Formula & Symmetry & Method & Result \\
\hline
Mg$_{2}$IrB$_{10}$ & Pbam & ML-DFT-r2SCAN & RMS Fermi velocity 4.58 ×10⁵ m/s \\
Na$_{4}$CoO$_{3}$ & Cc & ML-r2SCAN+U & elastic tensor component C$_{66}$ 24.3 GPa \\